Estimated by a model fitted to DFT

| formula | space group | case | theory | remark | result |
|---|---|---|---|---|---|
| MgO | Fm-3m | interstitial Ni next to interstitial O | surrogate hybrid DFT (HSE06) | - | E_b for Ni_i[0] + O_i[-2] ⇌ (Ni_i–O_i)[-2] (positive means attraction) 0.59 eV |
| zinc-blende SiGe | F-43m | interstitial Ge next to interstitial O, an ordered alloy | surrogate hybrid DFT (HSE06) | - | E_b for Fermi level in the middle of the gap (positive means attraction) 0.67 eV |
| diamond cubic elemental silicon | Fd-3m | N_Si-Ag_Si complex | surrogate hybrid DFT (HSE06) | - | E_b for Ag_Si[-1] + N_Si[0] ⇌ (Ag_Si–N_Si)[-1] (positive means attraction) 2 eV |
| monoclinic HfO2 | P21/c | W on Hf's site next to W on Hf's site | ML-hybrid DFT (HSE06) | - | E_b for neutral defects (positive means attraction) 0.17 eV |
| low quartz (silicon(IV) oxide) | - | Se_O-P_Si complex | surrogate hybrid DFT (HSE06) | - | E_b for Fermi level at the conduction band minimum (positive means attraction) 1.39 eV |
| h-BN | P63/mmc | O on N's site next to interstitial Co | ML-estimated hybrid DFT (HSE06) | - | E_b for O_N[+1] + Co_i[+1] ⇌ (O_N–Co_i)[+2] (positive means attraction) -1.92 eV |
| zinc-blende gallium(III) antimonide | F-43m | O_i-V_Ga complex | ML-predicted hybrid DFT (HSE06) | - | E_b for neutral defects (positive means attraction) 0.63 eV |
| sapphire (aluminum(III) oxide) | - | N_O-Ga_Al complex | ML-estimated hybrid DFT (HSE06) | - | E_b for Ga_Al[-2] + N_O[-1] ⇌ (Ga_Al–N_O)[-3] (positive means attraction) -0.87 eV |
| rutile (titanium(IV) oxide) | - | Ge_Ti-Ga_Ti complex | ML-hybrid DFT (HSE06) | - | E_b for Ga_Ti[+1] + Ge_Ti[0] ⇌ (Ga_Ti–Ge_Ti)[+1] (positive means attraction) 0.07 eV |
| 2H-WSe2 | P63/mmc | F on Se's site next to P on Se's site | ML-hybrid DFT (HSE06) | - | E_b for F_Se[0] + P_Se[-1] ⇌ (F_Se–P_Se)[-1] (positive means attraction) 0.18 eV |
| zinc-blende gallium monoarsenide | - | diffusion of interstitial Hf, charge state +2 | estimated DFT (r2SCAN) | - | migration barrier 1.68 eV |
| hafnium zirconate (HfZrO4) | Pc | In_Hf-Cu_Hf complex, ordered alloy structure | ML-estimated hybrid DFT (HSE06) | shallow levels aren't counted | (-1/-2) charge transition level below the CBM 4.24 eV |
| CaF2 | Fm-3m | Zr migration by the vacancy mechanism, fluorite-type, on Ca's site, paired with a vacancy of Ca, charge 0 | ML-estimated DFT (r2SCAN) | - | migration barrier 2.51 eV |
| Si2N2O | Cmc21 | vacancy of Si next to interstitial H | ML-predicted hybrid DFT (HSE06) | shallow levels aren't counted | (0/-1) charge transition level above the VBM 1.91 eV |
| indium gallium zinc oxide (InGaZnO4) | P2/m | Mn_Ga-Fe_Zn complex, ordered alloy structure | estimated hybrid DFT (HSE06) | - | E_b for Fermi level at the conduction band minimum (positive means attraction) 0.11 eV |
| sphalerite-type cadmium(II) telluride | - | H_i-Br_Te complex | ML-estimated hybrid DFT (HSE06) | - | E_b for Fermi level in the middle of the gap (positive means attraction) -0.04 eV |